Estimates from a network trained on simulations for real and hypothetical materials

## LaPt₅/ZnO(0001)
ML-r²SCAN results
interface energy E_int: 0.04 J m⁻²

## Hf₂Ga₃/In₂AsP(001)
ML-r²SCAN results
interface energy E_int: 0.41 J m⁻²

## Hf₅Ge₃/AlN(101̄0)
ML-r²SCAN results
interface energy E_int: 2.00 J m⁻²

## ZrCr₂/SiGe(001)
ML-r²SCAN results
interface energy E_int: -0.19 J m⁻²

## Hf₅Ga₃/AlGaSb₂(110)
ML-r²SCAN results
interface energy E_int: 0.63 J m⁻²

## Sn/Cd₂SeTe(110)
ML-r²SCAN results
interface energy E_int: 0.38 J m⁻²

## AuCu3 on Ge(001)
ML-r²SCAN results
interface energy E_int: 0.85 J m⁻²

## Y₅Ge₃/Si(110)
ML-r²SCAN results
interface energy E_int: 0.28 J m⁻²

## Zr₂Si/6H-SiC(0001)
ML-r²SCAN results
interface energy E_int: 1.64 J m⁻²

## V₃Sb/c-BN(110)
ML-r²SCAN results
interface energy E_int: 3.37 J m⁻²

## VIr/CdTe(110)
ML-r²SCAN results
interface energy E_int: 1.45 J m⁻²

## Ca₂In/6H-SiC(0001̄)
ML-r²SCAN results
interface energy E_int: 1.41 J m⁻²